amorphous Te0.62Ge0.22Ga0.16 by ML-r²SCAN+rVV10 (remark: a learned potential made the glass) => energy of formation ΔEf -0.07 eV per atom